Surrogate-model predictions

[ML-estimated r2SCAN+rVV10] MgCu2-type YPt2(110) covered by orthorhombic Ru2Si(010): work of separation = 3.88 J/m²